Q: What does ML-PBEsol give for ScHf$_{2}$In [P4/mmm, #123]?
A: The mass per unit volume is 10.2 g/cm^3.

Task: estimate the ML-r2SCAN+rVV10 shifted to the HSE06 gap result for K6Li2Cd2HgCl14 [Cm].
Answer: energy at which direct absorption first reaches 1 per micrometre 4.02 eV

Q: What does ML-r2SCAN shifted to the HSE06 gap give for LiMgBO3 [C2/c]?
A: The birefringence value (Δn) at λ = 589 nm is 0.068.

Task: estimate the ML-r2SCAN+rVV10 result for RbLa2TaCuSe5S [P21].
Answer: specific isochoric heat capacity c$_{v}$ at T = 298 K 0.253 J/(g K)